Estimated by a model fitted to DFT

| formula | method | remark | ideal work of separation [J/m²] |
|---|---|---|---|
| ScPt(110)/Ca$_{3}$GeO(121) interface | ML-predicted r²SCAN+rVV10 | this method failed a lab check: work of separation | 1.22 |
| PrMg(100)/YPtSb(110) interface | ML-predicted r²SCAN+rVV10 | this method failed a lab check: work of separation | 2.07 |
| R-3m TlBiTe2(0001) on P63mc PbI2(0001) [4H polytype] | ML-predicted r²SCAN+rVV10 | - | 0.23 |
| Ba$_{2}$ZnAs$_{2}$(110)/CuAlSe$_{2}$(101) interface | ML-predicted r²SCAN+rVV10 | - | 0.86 |